Estimates, from a fitted model

For each compound: ML-estimated Young's modulus [GPa]; ML-estimated bulk modulus K [GPa]; ML-estimated melting temperature [K]; ML-estimated Debye temperature Θ_D [K]
Ag5Sn = 76 88 920 200
Si4H5C5 = 75 39.2 940 540
Ti0.9Zr0.1C0.91 = 440 237 3200 880
Hf0.22Ta0.78C0.94 = 500 317 4000 580
Fe6Co6Si7Ge3C = 250 188 1400 520
LaSi0.39Cu4.61 = 110 98 1300 290
Hf0.3Nb0.7B2 = 547 278 3400 780
Ba2HfS2Te2 = 61 51 1700 200
RuTaV = 270 242 2200 360
Fe3.49Pb0.51N0.95 = 160 146 1300 320
Sc2MgGe2 = 150 83 1800 430
CHN4Sc4 = 210 144 2000 620
NaSi2BH1.99F0.01O7 (P21, no. 4) = 80 46.4 980 540
ScPd5 = 170 166 1800 300
Ba0.92Ni4Sb6.9Sn5.1 = 120 85 1100 270
P63/mmc RhC2 = 240 224 1500 490
Ti0.54Ta0.22V0.2208Nb0.0192C = 480 269 3000 750
VSb = 130 84 1600 300
MnAsIr = 150 144 1400 280
CdSiN2 = 240 185 1900 560
SrSm2Al2S7 (I4/mmm, no. 139) = 90 65 1400 320
Hf1.1Ti0.9S4 = 64 39.8 1500 260
TiN0.0784C0.9016 (Fm-3m, no. 225) = 470 244 3100 930
Ta0.6V0.4C = 503 317 3300 660